| formula | theory | remark | Schottky barrier Φ_n [eV] |
|---|---|---|---|
| BiOCl monolayer contacted by TiSe2 | ML-r2SCAN+rVV10 with HSE06 band edges | this method failed a lab check | 0.79 |
| HfS2 monolayer contacted by Cd(10-10) | ML-r2SCAN+rVV10 with HSE06 band edges | this method failed a lab check | 0.25 |
| monolayer ZrS2 on CoSi2(111) | ML-r2SCAN+rVV10 with HSE06 band edges | this method failed a lab check | 0.40 |
| monolayer PtS2 on NbN(100) | ML-r2SCAN+rVV10 with HSE06 band edges | this method failed a lab check | 0.89 |
| BiOI monolayer contacted by Cr(100) | ML-r2SCAN+rVV10 with HSE06 band edges | this method failed a lab check | -0.69 |
| WSSe monolayer (Se side down) contacted by PdBi2 | ML-r2SCAN+rVV10 with HSE06 band edges | this method failed a lab check | 0.66 |
| HfS2 monolayer contacted by Rh(110) | ML-r2SCAN+rVV10 with HSE06 band edges | this method failed a lab check | 0.57 |
| PdS2 monolayer contacted by Mo(111) | ML-r2SCAN+rVV10 with HSE06 band edges | this method failed a lab check | 1.27 |
| ZrS3 monolayer contacted by TiS2 | ML-r2SCAN+rVV10 with HSE06 band edges | this method failed a lab check | 1.20 |
| monolayer WS2 on ZrTe2 | ML-r2SCAN+rVV10 with HSE06 band edges | this method failed a lab check | 1.19 |
| InSe monolayer contacted by Ir(100) | ML-r2SCAN+rVV10 with HSE06 band edges | this method failed a lab check | 0.75 |
| Bi2Te3 monolayer contacted by PdTe2 | ML-r2SCAN+rVV10 with HSE06 band edges | this method failed a lab check | -0.37 |
| HfSe2 monolayer contacted by Y(0001) | ML-r2SCAN+rVV10 with HSE06 band edges | this method failed a lab check | 0.17 |
| monolayer HfS2 on Au(110) | ML-r2SCAN+rVV10 with HSE06 band edges | this method failed a lab check | 0.29 |
| HfSe2 monolayer contacted by VTe2 | ML-r2SCAN+rVV10 with HSE06 band edges | this method failed a lab check | 0.27 |
| SnSe2 monolayer contacted by Cu(111) | ML-r2SCAN+rVV10 with HSE06 band edges | this method failed a lab check | 0.02 |
| PtTe2 monolayer contacted by IrO2(110) | ML-r2SCAN+rVV10 with HSE06 band edges | this method failed a lab check | 0.81 |
| PtSe2 monolayer contacted by Cd(0001) | ML-r2SCAN+rVV10 with HSE06 band edges | this method failed a lab check | 0.55 |
| HfS2 monolayer contacted by Cu(110) | ML-r2SCAN+rVV10 with HSE06 band edges | this method failed a lab check | 0.27 |
| monolayer GaSe on Zr(0001) | ML-r2SCAN+rVV10 with HSE06 band edges | this method failed a lab check | 1.60 |
| SnS2 monolayer contacted by TiN(110) | ML-r2SCAN+rVV10 with HSE06 band edges | this method failed a lab check | 0.42 |
| MoSi2N4 monolayer contacted by Rh(110) | ML-r2SCAN+rVV10 with HSE06 band edges | this method failed a lab check | 0.21 |
| monolayer PdS2 on Ta(110) | ML-r2SCAN+rVV10 with HSE06 band edges | this method failed a lab check | 1.31 |
| MoSe2 monolayer contacted by In(101) | ML-r2SCAN+rVV10 with HSE06 band edges | this method failed a lab check | 0.41 |
| antimonene monolayer contacted by HfTe2 | ML-r2SCAN+rVV10 with HSE06 band edges | this method failed a lab check | 1.39 |
| PtSe2 monolayer contacted by In(101) | ML-r2SCAN+rVV10 with HSE06 band edges | this method failed a lab check | 0.62 |
| SnSe monolayer contacted by Nb(100) | ML-r2SCAN+rVV10 with HSE06 band edges | this method failed a lab check | 0.67 |
| MoSe2 monolayer contacted by Ir(100) | ML-r2SCAN+rVV10 with HSE06 band edges | this method failed a lab check | 0.93 |
| monolayer ZrS3 on Pb(111) | ML-r2SCAN+rVV10 with HSE06 band edges | this method failed a lab check | 0.06 |
| ZrS2 monolayer contacted by RuO2(110) | ML-r2SCAN+rVV10 with HSE06 band edges | this method failed a lab check | 0.60 |
| ZrSe3 monolayer contacted by Au(111) | ML-r2SCAN+rVV10 with HSE06 band edges | this method failed a lab check | 0.34 |
| GaS monolayer contacted by Zr(10-10) | ML-r2SCAN+rVV10 with HSE06 band edges | this method failed a lab check | 1.74 |